ScIn2CrS6 in R3, #146 was studied in ML-DFT (r2SCAN), where its estimated band gap equals 1.60 eV. Within ML-DFT (r2SCAN), AuVPd in Imma, #74 is found to have an estimated band gap of 0.00 eV. Within ML-DFT (r2SCAN), Li2SiN2 in I-42d is found to have an estimated band gap of 4.27 eV. Within ML-DFT (r2SCAN), K5InS5 in C2/m, #12 is found to have an estimated band gap of 2.09 eV. Ba2CaZnCd17Ge5 in P1 was studied in ML-DFT (r2SCAN), where its estimated band gap equals 0.00 eV. Co(N3)2 in Fddd, #70 was studied in ML-TASK, where its estimated band gap equals 1.54 eV. Within ML-DFT (r2SCAN), PdAuTeO6 in C2/c is found to have an estimated band gap of 0.28 eV. K6BaSe4 in P63mc was studied in ML-r²SCAN+rVV10, where its estimated band gap equals 2.39 eV.